Estimated by a model fitted to DFT

cubic In2O3, Mg–P complex (Mg_In–P_O) by ML-predicted HSE06 → binding energy (positive if they attract) (Mg_In(-1) + P_O(+5) → Mg_In–P_O(+4)) 2.93 eV
monoclinic ZrO2 in P21/c, Cl on O's site next to Na on Zr's site by ML-HSE06 → binding energy (positive if they attract) (between neutral defects) 6.13 eV
baddeleyite-type HfO2, Fe–P complex (Fe_Hf–P_O) by surrogate HSE06 (remark: shallow levels aren't counted) → transition level below conduction band (+7/+6) 5.67 eV
theta-Al2O3, C–Y complex (C_O–Y_Al) by estimated HSE06 (remark: shallow levels aren't counted) → transition level above valence band (-1/-2) 4.7 eV
h-BN in P63/mmc, Ca on B's site next to interstitial Cl by ML-predicted HSE06 (remark: shallow levels aren't counted) → transition level above valence band (+1/0) 1.17 eV
diamond (C), Ca–P complex (Ca_C–P_C) by estimated HSE06 → binding energy (positive if they attract) (Ca_C(-2) + P_C(+1) → Ca_C–P_C(-1)) 1.62 eV
Si2N2O in Cmc2_1, complex of Lu on the Si site and a vanadium interstitial by surrogate HSE06 (remark: shallow levels aren't counted) → transition level above valence band (+1/0) 3.14 eV
beta-Ga2O3 in C2/m, Mo–F complex (Mo_Ga–F_i) by ML-predicted HSE06 (remark: shallow levels aren't counted) → transition level above valence band (+1/0) 2.43 eV
ordered Hf0.5Zr0.5O2 in Pc, N–F complex (N_O–F_i), an ordered alloy by ML-HSE06 (remark: shallow levels aren't counted) → transition level above valence band (+2/0) 1.95 eV
alpha-GaN, Ge–Si complex (Ge_Ga–Si_N) by ML-HSE06 → binding energy (positive if they attract) (between neutral defects) 2.78 eV
anatase (TiO2), Sc–Y complex (Sc_Ti–Y_Ti) by surrogate HSE06 (remark: shallow levels aren't counted) → transition level above valence band (+1/0) 0.81 eV
w-AlN, La–Sb complex (La_Al–Sb_Al) by surrogate HSE06 → binding energy (positive if they attract) (La_Al(0) + Sb_Al(+2) → La_Al–Sb_Al(+2)) 0.16 eV
3C-SiC in F-43m, Zn–F complex (Zn_C–F_i) by ML-predicted HSE06 → binding energy (positive if they attract) (Zn_C(0) + F_i(-1) → Zn_C–F_i(-1)) 1.37 eV
Sc2O3 in Ia-3, S migration by the vacancy mechanism, bixbyite, on O's site, paired with a vacancy of O, charge +2 by ML-HSE06 → migration barrier 2.03 eV
rutile SnO2 in P4_2/mnm, Te–vacancy complex (Te_O–V_O) by estimated HSE06 → binding energy (positive if they attract) (between neutral defects) 0.91 eV
c-Si, B–Pd complex (B_Si–Pd_Si) by ML-estimated HSE06 (remark: shallow levels aren't counted) → transition level above valence band (+1/0) 0.31 eV
zinc-blende GaP in F-43m, Se–Sn complex (Se_P–Sn_Ga) by surrogate HSE06 → binding energy (positive if they attract) (Fermi level at the conduction band's bottom) 0.06 eV
InGaZnO4 in P2/m, Ag–Cd complex (Ag_Ga–Cd_Ga), an ordered alloy by ML-estimated HSE06 → binding energy (positive if they attract) (between neutral defects) 0.44 eV
CaF2 in Fm-3m, Hf–vacancy complex (Hf_Ca–V_F) by estimated HSE06 → binding energy (positive if they attract) (Hf_Ca(+2) + v_F(+1) → Hf_Ca–v_F(+3)) -0.92 eV
hcp Ru, B–vacancy pair moving on the Ru sublattice by surrogate r2SCAN → migration barrier 1.59 eV
tungstenite (WS2) in P6_3/mmc, F–Ti complex (F_S–Ti_W) by estimated HSE06 (remark: shallow levels aren't counted) → transition level above valence band (0/-1) 0.19 eV
beta-Si3N4, Mg–Te complex (Mg_Si–Te_N) by ML-predicted HSE06 → binding energy (positive if they attract) (Fermi level at the conduction band's bottom) -0.24 eV
cubic ZnTe, Ge–Fe complex (Ge_Zn–Fe_i) by estimated HSE06 → binding energy (positive if they attract) (between neutral defects) 0.29 eV
zinc-blende ZnSe in F-43m, Cd–Ge complex (Cd_Zn–Ge_Zn) by ML-estimated HSE06 → binding energy (positive if they attract) (between neutral defects) 0.18 eV